Output of a DFT surrogate for known or invented materials

When substitutional Li on the Cd site in Cd₃InAsSe₂S in No. 25 (at the chemical potential limit most favorable to the defect) is calculated with ML-r²SCAN with HSE06 band edges (remark: further charges may be stable), the formation energy ΔE_f with the Fermi level at the center of the bandgap is 0.64 eV.

When Ge on Sb's site in BeSnSb2 in I-42d (in the growth that favours it most) is calculated with ML-r²SCAN+rVV10 with HSE06 band edges (remark: further charges may be stable), the formation energy ΔE_f with the Fermi level at the center of the bandgap is 0.47 eV.

When substitutional F on the O site in YTaO₄ in No. 15 (at the chemical potential limit most favorable to the defect) is calculated with ML-r²SCAN with HSE06 band edges (remark: further charges may be stable), the formation energy ΔE_f with the Fermi level at the center of the bandgap is -0.57 eV.

When an interstitial Mg atom in Cu₂CdSnTeS₃ in No. 8 is calculated with an ML model of the study of a defect (r²SCAN, against HSE06's band edges) (remark: further charges may be stable), the defect formation energy (DFE) with E_F at the center of the band gap, under defect-favoring growth conditions is 2.23 eV.

We ran ML-r²SCAN with HSE06 band edges on a Tl self-interstitial in TlSbS₂ in No. 15 (at the chemical potential limit most favorable to the defect) (remark: further charges may be stable) and found that its formation energy ΔE_f with the Fermi level at the center of the bandgap is 1.22 eV.

We ran ML-r²SCAN+rVV10 with HSE06 band edges on substitutional Ba on the K site in cubic CsK₂Sb (at the chemical potential limit most favorable to the defect) (remark: further charges may be stable) and found that its formation energy ΔE_f with the Fermi level at the center of the bandgap is 0.17 eV.

We ran ML-r²SCAN+rVV10 with HSE06 band edges on an O monovacancy in Sc₂O₂(SeO₃) in No. 39 (at the chemical potential limit most favorable to the defect) (remark: further charges may be stable) and found that its formation energy ΔE_f with the Fermi level at the center of the bandgap is 1.88 eV.

When substitutional Si on the B site in AsB₃O₆ in No. 175 (at the chemical potential limit most favorable to the defect) is calculated with ML-r²SCAN with HSE06 band edges (remark: further charges may be stable), the formation energy ΔE_f with the Fermi level at the center of the bandgap is 2.13 eV.

We ran an ML model of the study of a defect (r²SCAN, against HSE06's band edges) on an interstitial Cu atom in In₂O₃ in No. 206 (remark: further charges may be stable) and found that its defect formation energy (DFE) with E_F at the center of the band gap, under defect-favoring growth conditions is 0.84 eV.

We ran ML-r²SCAN with HSE06 band edges on a La monovacancy in La₆ScMn₃Si₃P₃N₁₁ in No. 15 (at the chemical potential limit most favorable to the defect) (remark: further charges may be stable) and found that its formation energy ΔE_f with the Fermi level at the center of the bandgap is 3.19 eV.

We ran an ML model of the study of a defect (r²SCAN, against HSE06's band edges) on interstitial H in LiBaScS3 in Cmcm (remark: further charges may be stable) and found that its defect formation energy (DFE) with E_F at the center of the band gap, under defect-favoring growth conditions is 1.18 eV.

When substitutional N on the O site in pyrochlore Lu₂Sn₂O₇ (at the chemical potential limit most favorable to the defect) is calculated with ML-r²SCAN with HSE06 band edges (remark: further charges may be stable), the formation energy ΔE_f with the Fermi level at the center of the bandgap is 3.02 eV.

When interstitial H in CdIn4As4Se in R3m is calculated with an ML model of the study of a defect (r²SCAN+rVV10, against HSE06's band edges) (remark: further charges may be stable), the defect formation energy (DFE) with E_F at the center of the band gap, under defect-favoring growth conditions is 1.23 eV.

When a Cl-on-Zn antisite in La₂Zn₃Cl₁₂ in No. 15 (at the chemical potential limit most favorable to the defect) is calculated with ML-r²SCAN+rVV10 with HSE06 band edges (remark: further charges may be stable), the formation energy ΔE_f with the Fermi level at the center of the bandgap is 1.19 eV.

We ran ML-r²SCAN with HSE06 band edges on a Zn monovacancy in Zn₈TeSe₇ in No. 216 (at the chemical potential limit most favorable to the defect) (remark: further charges may be stable) and found that its formation energy ΔE_f with the Fermi level at the center of the bandgap is 1.20 eV.

We ran ML-r²SCAN with HSE06 band edges on an interstitial H atom in BaF₂ in No. 225 (at the chemical potential limit most favorable to the defect) (remark: further charges may be stable) and found that its formation energy ΔE_f with the Fermi level at the center of the bandgap is 1.40 eV.

We ran ML-r²SCAN with HSE06 band edges on interstitial Cl in InS in Pnnm (in the growth that favours it most) (remark: further charges may be stable) and found that its formation energy ΔE_f with the Fermi level at the center of the bandgap is 1.65 eV.

We ran ML-r²SCAN with HSE06 band edges on an O self-interstitial in Ba₂Sr₂Ta₂O₉ in No. 58 (at the chemical potential limit most favorable to the defect) (remark: further charges may be stable) and found that its formation energy ΔE_f with the Fermi level at the center of the bandgap is 1.17 eV.

We ran ML-r²SCAN with HSE06 band edges on a La-on-Li antisite in LaLiS₂ in No. 14 (at the chemical potential limit most favorable to the defect) (remark: further charges may be stable) and found that its formation energy ΔE_f with the Fermi level at the center of the bandgap is 0.31 eV.

When substitutional P on the N site in Sr₂CrN₃ in No. 2 (at the chemical potential limit most favorable to the defect) is calculated with ML-r²SCAN with HSE06 band edges (remark: further charges may be stable), the formation energy ΔE_f with the Fermi level at the center of the bandgap is 1.55 eV.

When Zr on La's site in LaRhO3 in Pnma (in the growth that favours it most) is calculated with ML-r²SCAN with HSE06 band edges (remark: further charges may be stable), the formation energy ΔE_f with the Fermi level at the center of the bandgap is 1.27 eV.

When Sr on Ba's site in BaGe2O5 in Cmce (in the growth that favours it most) is calculated with ML-r²SCAN with HSE06 band edges (remark: further charges may be stable), the formation energy ΔE_f with the Fermi level at the center of the bandgap is 0.12 eV.

When a Se self-interstitial in NaAgZrSe₃ in No. 11 (at the chemical potential limit most favorable to the defect) is calculated with ML-r²SCAN+rVV10 with HSE06 band edges (remark: further charges may be stable), the formation energy ΔE_f with the Fermi level at the center of the bandgap is 1.41 eV.

When substitutional Zr on the Lu site in orthorhombic LaLuO₃ (at the chemical potential limit most favorable to the defect) is calculated with ML-r²SCAN with HSE06 band edges (remark: further charges may be stable), the formation energy ΔE_f with the Fermi level at the center of the bandgap is -1.21 eV.